# Learned estimates of DFT results

At the ML-r2SCAN level, glassy (Al$_{2}$O$_{3}$)$_{0.259}$(HfO$_{2}$)$_{0.519}$(La$_{2}$O$_{3}$)$_{0.222}$ (remark: a learned potential made the glass) shows an ε$_{s}$ of 17.

At the ML-r2SCAN+rVV10 with HSE06 band edges level, an orthorhombic PtGe (001)/hexagonal AlN (10-10) stack (remark: this method failed a lab check) shows a Schottky barrier height for electrons of 3.0 eV.

At the ML-r2SCAN level, the (100) face of Sr$_{5}$YO$_{6}$ [Pnnm, orthorhombic] shows a WF of 3.0 eV.

According to ML-r2SCAN+rVV10, Hf$_{2}$Zn$_{3}$Pb$_{5}$Se$_{12}$ [R-3, rhombohedral] has a bulk modulus B of 44 GPa.

According to ML-HSE06, iron on the tin site in ordered Sn$_{0.875}$Ge$_{0.125}$O$_{2}$ [Immm, orthorhombic] (remark: further charges may be stable) has a (0/-1) level relative to the valence band maximum of 1.1 eV.

According to ML-r2SCAN, Sc$_{2}$TiAl$_{6}$ [I4$_{1}$/amd, tetragonal] has a predicted band gap E$_{g}$ of 0.0 eV.

At the ML-r2SCAN with HSE06 band edges level, an ErPt$_{2}$/GaN (10-10) Schottky junction (remark: this method failed a lab check; 4f levels left out) shows a Schottky barrier height for electrons of 1.3 eV.

At the ML-r2SCAN+rVV10 level, amorphous Mo49Al27Hf24 oxide (remark: a learned potential made the glass) shows an energy of formation ΔE$_{f}$ of -2.8 eV/atom.

According to ML-G0W0 with spin-orbit coupling, WSeO [P63mc] has a predicted band gap E$_{g}$ of 1.5 eV.

At the ML model of the study of adsorption in HSE06 (starting from r2SCAN's structures) level, the (110) face of YCs$_{4}$Zn$_{2}$ [Pnnm, orthorhombic] shows a HSE06 adsorption energy of C of 3.4 eV.

At the ML-r2SCAN+rVV10 with HSE06 band edges level, Ca-terminated CaTiO$_{3}$ (010) with a Ce (001) overlayer shows a Schottky barrier height for electrons of 0.2 eV.

According to ML-r2SCAN, Pd8CuGe2 [Pmm2] has an ω$_{p}$ of 4.2 eV.